ML-r2SCAN+rVV10 predicts that C15H17PO2 in P-1 has a volume of 9.09 Å³/atom.

ML-r2SCAN meta-GGA gives La2Au4Ga3Sn in P-4m2 a volume of 21.6 Å³/atom.

ML-r2SCAN+rVV10 predicts that Ti5S2 in C2/c has a volume of 15.2 Å³/atom.

ML-r2SCAN meta-GGA predicts that Ba3InP3 in Cmce has a volume of 32.3 Å³/atom.

ML-r2SCAN meta-GGA predicts that CaMgZr4O10 in P1 has a volume of 12.3 Å³/atom.

ML-r2SCAN+rVV10 gives Sc2VTe4 in C2/m a volume of 27.5 Å³/atom.

ML-r2SCAN meta-GGA predicts that ScRh5P in P4/mmm has a volume of 14.5 Å³/atom.

ML-rev-vdW-DF2 predicts that K2MgBe2Se4 in C2/m has a volume of 22.3 Å³/atom.

ML-r2SCAN meta-GGA gives TaLi27O48 in C2/m a volume of 8.85 Å³/atom.

ML-r2SCAN meta-GGA predicts that Rh5Mn4Ru in P4/mmm has a volume of 13.8 Å³/atom.

ML-r2SCAN meta-GGA gives Sc5As4S2 in C2/m a volume of 20.6 Å³/atom.

ML-r2SCAN meta-GGA gives AuGe2Zn21O48 in C2 a volume of 10.13 Å³/atom.